# Values estimated by a neural network (not simulated directly)

With ML-r2SCAN+rVV10 shifted to the HSE06 gap, we obtain for Nd2YIn3O9 (P63cm) an index of refraction at 589 nm of 2.0. Calculations on Li10ZnP4 (P-43m) with ML-r2SCAN+rVV10 shifted to the HSE06 gap yield an index of refraction at 589 nm of 2.9. With ML-r2SCAN+U shifted to the HSE06 gap, we obtain for NaFeCr2O8 (P-3m1) an index of refraction at 589 nm of 2.2. With ML-r2SCAN+rVV10 shifted to the HSE06 gap, we obtain for SbGaSn2O5 (Pm) an index of refraction at 589 nm of 2.5. Calculations on CsK2PdF5 (P4/mbm) with ML-r2SCAN shifted to the HSE06 gap yield an index of refraction at 589 nm of 1.5. Calculations on CaGeO2 (Fd-3m) with ML-r2SCAN+U shifted to the HSE06 gap yield an index of refraction at 589 nm of 2.3. Calculations on Ce2AcUO8 (Pmmm) with ML-r2SCAN+U shifted to the HSE06 gap yield an index of refraction at 589 nm of 2.4. With ML-r2SCAN+U shifted to the HSE06 gap, we obtain for BaYbNi4O7 (P21) an index of refraction at 589 nm of 2.5. Calculations on CuAl(SO4)2 (C2/m) with ML-r2SCAN shifted to the HSE06 gap + spin-orbit coupling yield an index of refraction at 589 nm of 1.6. With ML-r2SCAN shifted to the HSE06 gap, we obtain for RbTlCrO4 (Cmcm) an index of refraction at 589 nm of 2.1. Calculations on Cs3GaSe3 (C2/m) with ML-r2SCAN+rVV10 shifted to the HSE06 gap yield an index of refraction at 589 nm of 2.1. Calculations on CaAl2C2O8 (P-3c1) with ML-r2SCAN shifted to the HSE06 gap yield an index of refraction at 589 nm of 1.6. With ML-r2SCAN+rVV10 shifted to the HSE06 gap, we obtain for KNaLaI5 (C2/c) an index of refraction at 589 nm of 1.9. With ML-r2SCAN+U shifted to the HSE06 gap, we obtain for MnTi(AsO4)2 (P21/m) an index of refraction at 589 nm of 2.0. With ML-r2SCAN+U shifted to the HSE06 gap, we obtain for RbLiMo(PO4)F (Pnma) an index of refraction at 589 nm of 1.8. Calculations on KCoF4 (I4/mcm) with ML-r2SCAN shifted to the HSE06 gap yield an index of refraction at 589 nm of 1.5. Calculations on LaPaN2Te (I4mm) with ML-r2SCAN shifted to the HSE06 gap yield an index of refraction at 589 nm of 3.5. Calculations on SrBaCe2As4 (P2/m) with ML-r2SCAN+rVV10 shifted to the HSE06 gap yield an index of refraction at 589 nm of 3.1. Calculations on Ag2PbNpCl8 (P-1) with ML-r2SCAN+rVV10 shifted to the HSE06 gap yield an index of refraction at 589 nm of 2.0. With ML-r2SCAN shifted to the HSE06 gap, we obtain for Tb2GeO5 (R32) an index of refraction at 589 nm of 1.9. Calculations on Ag3ReO4Te (P212121) with ML-r2SCAN shifted to the HSE06 gap yield an index of refraction at 589 nm of 2.8. Calculations on CsRb3Tl4I2Br6 (P21) with ML-r2SCAN+rVV10 shifted to the HSE06 gap yield an index of refraction at 589 nm of 2.0. With ML-r2SCAN shifted to the HSE06 gap, we obtain for CsIn3(SeO3)2F6 (P-3m1) an index of refraction at 589 nm of 1.7. Calculations on CsScGeSe3 (P21/m) with ML-r2SCAN+rVV10 shifted to the HSE06 gap yield an index of refraction at 589 nm of 3.2.